Source of all values: a machine-learned model estimating the named method's output, not calculations or measurements. Some random noise has been added.

Surrogate HSE06 predicts the binding energy (drop in energy from two distant neutral defects to one neutral pair) for the Sb-on-Ge substitution with interstitial Ru as its nearest neighbour in SiGe, ordered as zinc blende (the real alloy is random) to be -0.06 eV.
Evaluating the neutral-pair binding energy (positive when the pair is more stable than its separate neutral parts) for In occupying one Ge site with an interstitial Cr atom as its nearest neighbour in SiGe, ordered as zinc blende (the real alloy is random) with surrogate HSE06 gives about 1.6 eV.
The neutral-pair binding energy (positive when the pair is more stable than its separate neutral parts) obtained with surrogate HSE06 for Pd on a host lattice site and substitutional Te on the Si site in adjacent positions in the silicon lattice is about 2.3 eV.
In this work, the neutral-interstitial binding energy for a vacancy with three S on neighbouring lattice sites in germanium with one Nb atom in an interstitial position attached at the surrogate HSE06 level is 2.78 eV.
For the defect-defect binding energy for the nearest-neighbour configuration of Sr at a site normally held by Si and a single Sr atom replacing Si in SiGe, ordered as zinc blende (the real alloy is random) (remark: all defects neutral), the surrogate HSE06 value is about 1.0 eV.
In this work, the defect-defect binding energy for N at an interstitial site and a substitutional In atom on neighbouring sites in silicon (remark: all defects neutral) at the surrogate HSE06 level is about 0.9 eV.
For an interstitial Au atom in the first coordination shell of the O interstitial in germanium, we find the surrogate HSE06 binding energy (energy released when two neutral defects form a neutral pair) to be about 0.7 eV.
With surrogate HSE06, the defect-defect binding energy for Na occupying one Si site paired with the F_Si substitutional defect at nearest-neighbour distance in Si (Fd-3m) (remark: all defects neutral) is 3.49 eV.
Next is an extra S atom between lattice sites adjacent to a substitutional N atom in germanium, where surrogate HSE06 puts the pair binding strength (energy by which the neutral pair lies below its separate neutral constituents) at 2.09 eV.
For the Cu interstitial and interstitial Ni side by side in Si, surrogate HSE06 gives the pairing energy (isolated neutral defects minus neutral pair, positive if bound) as 0.61 eV.
With exchange and correlation described by surrogate HSE06, the association energy (energy released on pairing, with all species neutral) for SiGe, ordered as zinc blende (the real alloy is random) with the Li interstitial sitting right next to the La-on-Si substitution is about 2.10 eV.
In surrogate HSE06, the neutral-pair binding energy (positive when the pair is more stable than its separate neutral parts) associated with an extra Mo atom between lattice sites and Nb on the Ge sublattice side by side in germanium is 1.77 eV.
In the surrogate HSE06 description of the first-neighbour pair formed by F on the Si sublattice and an extra Fe atom between lattice sites in SiGe, the defect-pair binding energy (all species neutral, positive for attraction) is 2.28 eV.
